Every entry in this file is a machine-learned estimate of what the listed functional would return, not a calculated or measured result. Some random noise has been added.

With exchange and correlation described by estimated HSE06, the neutral binding energy (referenced to the two isolated neutral defects, positive if pairing is favoured) for the first-neighbour pair formed by an added Cr atom on top of the layer and a single C atom replacing S in monolayer WS2 is 3.56 eV.
In estimated HSE06, the binding energy (drop in energy from two distant neutral defects to one neutral pair) associated with a pair of adjacent defects in InGaAs2 comprising Ti on the In sublattice and F at a site normally held by As is about 0.6 eV.
Within the estimated HSE06 approximation, the pair binding strength (energy by which the neutral pair lies below its separate neutral constituents) for the N_i defect immediately neighbouring As substituting for O in MgO (Fm-3m) takes the value about 1.08 eV.
Here the work of separation (relaxed, with the impurity staying on whichever surface gives the lower energy) for an overlayer of Ba(110) on calcium hexaboride-type LaB6(111) with 4.0e14 F atoms per square centimetre at the buried interface (remark: this method has passed no lab check, and failed one on pairs that react) is given by estimated r2SCAN+rVV10 as about 1.3 J/m2.
Within the estimated HSE06 approximation, the pair stabilization energy (energy saved by combining two neutral defects into a neutral complex) for the vanadium interstitial immediately neighbouring the Cu_Hf substitutional defect in HfSiO4 (I41/amd) takes the value about 7.68 eV.
Modelling the vacancy-dopant cluster P2AlV in Si with estimated HSE06, one finds that the full dissociation energy (cost of separating the cluster into a vacancy and individual dopants, all neutral) is 5.0 eV.
If estimated r2SCAN is used for the interface between Na(110) and Sc2O3(110) (bixbyite structure) containing F at a coverage of 0.50 ML (remark: not checked against measurements), the resulting work of separation after relaxation is 1.1 J/m².
For reference, the estimated r2SCAN minimum segregation energy (interface minus semiconductor interior, at the most favourable site) for substitutional Ga at the interface between V3Ir and Si(001) (remark: an idealized interface) is about -1.27 eV.
Next is S at an interstitial site next to a single Ta atom replacing La in rhombohedral LaAlO3 (remark: all defects neutral), where estimated HSE06 puts the binding energy at 6.7 eV.
System: the vacancy-centred AlBe3V cluster in germanium; functional: estimated HSE06; total binding energy (fully separated minus clustered, neutral charge states throughout): about 1.9 eV.
Going by estimated HSE06, the neutral-state binding energy for the nearest-neighbour pair of the Si vacancy and Fe occupying one Si site in α-quartz SiO2 should be 3.09 eV.
